Estimated by a model fitted to DFT

ML-estimated HSE06 run on baddeleyite-type HfO2, B_Hf-Cu_i complex finished: neutral binding energy = 5.68 eV
surrogate HSE06 run on SiC, interstitially diffusing Ni in charge state +1, 4H finished: migration enthalpy = 1.4 eV
ML-estimated HSE06 run on monoclinic ZrO2, Si_Zr-C_i pair finished: neutral binding energy = 1.95 eV
ML-r2SCAN run on ZnTe, vacancy-mediated Sn_Zn (V_Zn partner) carrying total charge 0, zinc-blende finished: migration enthalpy = 1.5 eV
estimated HSE06 run on β-Si3N4 (space group P63/m), one Al atom in place of a host Si atom as a nearest neighbour of La substituting for Si (remark: shallow levels aren't counted) finished: transition level below conduction band (+1/0) = 5.43 eV
ML-predicted HSE06 run on wurtzite AlN, complex of a S_N substitution and interstitial Li (remark: shallow levels aren't counted) finished: (+1/0) level measured from the valence band maximum = 4.73 eV
ML-estimated HSE06 run on β-Ga2O3, extra Fe atom between lattice sites adjacent to one P atom in place of a host Ga atom finished: energy gain upon P_Ga(0) + Fe_i(+1) → P_Ga–Fe_i(+1) = 0.64 eV
ML-predicted r2SCAN run on InGaAs2 (space group P-4m2), mobile interstitial Au with charge -1, ordered zinc-blende finished: kinetic barrier to long-range diffusion = 0.54 eV